monoclinic Cu3ScO6 (C2/m) by ML-DFT (r2SCAN) → estimated least direct gap 0.7 eV
triclinic Pu2SrF8 (P-1) by ML-r2SCAN+U → estimated least direct gap 1.6 eV
tetragonal MnGeP3O12 (P4/ncc) by ML-r2SCAN+U → estimated least direct gap 0.6 eV
triclinic C10H10AgCl3CuF4N2Te2 (P-1) by ML-r2SCAN+rVV10 → estimated least direct gap 1.2 eV
monoclinic Co9V6Mg3NaGeSb10 (Cc) by ML-DFT (r2SCAN) → estimated least direct gap 0.8 eV
trigonal BaSr2AsF3 (P3m1) by ML-hybrid DFT (HSE06) → estimated least direct gap 2.3 eV
monoclinic RhAgAs2O7 (C2) by ML-DFT (r2SCAN) → estimated least direct gap 1.2 eV
Cu2CrO5 (I41/a) by ML-r2SCAN+U → estimated least direct gap 1.3 eV
monoclinic MoPbO3 (C2/m) by ML-hybrid DFT (HSE06) → estimated least direct gap 1.1 eV
triclinic C14H12CaN4O2S2 (P-1) by ML-r2SCAN+rVV10 → estimated least direct gap 3.0 eV
hexagonal KCaN2H3 (P6_3) by ML-DFT (r2SCAN) → estimated least direct gap 2.5 eV
monoclinic Ga7Cd3S9O3 (Cc) by ML-r2SCANh → estimated least direct gap 1.8 eV
monoclinic NiN2H6Br2 (C2/m) by ML-r2SCAN+U+rVV10 → estimated least direct gap 3.1 eV
trigonal PtLaI (P-3m1) by ML-r2SCAN+rVV10 → estimated least direct gap 1.0 eV
trigonal H3ScO3 (P3_2) by ML-hybrid DFT (HSE06) → estimated least direct gap 6.7 eV
monoclinic PaTh2HfLa3O13 (Pc) by ML-hybrid DFT (HSE06) → estimated least direct gap 5.0 eV
tetragonal Cu3GeAs4O15 (I4_1/a) by ML-r2SCAN+U+rVV10 → estimated least direct gap 2.1 eV
orthorhombic Dy8Po3TeS8 (P222_1) by ML-HSE06+D3 (remark: 4f levels left out) → estimated least direct gap 1.3 eV
cubic Ga3LiS5 (P2_13) by ML-hybrid DFT (HSE06) → estimated least direct gap 3.5 eV
Sr2SiGe5Te6Se3 (P1) by ML-r2SCAN+rVV10 → estimated least direct gap 1.1 eV
orthorhombic Si5H9PO4 (Ibam) by ML-r2SCAN+rVV10 → estimated least direct gap 5.0 eV
Cs2K4TlInCl10 (P2) by ML-r2SCAN+rVV10 → estimated least direct gap 3.9 eV
Mn3Os2Cl4 (Pnnm) by ML-hybrid DFT (HSE06) → estimated least direct gap 1.5 eV
LiAsF6 (P42/mcm) by ML-DFT (r2SCAN) → estimated least direct gap 6.6 eV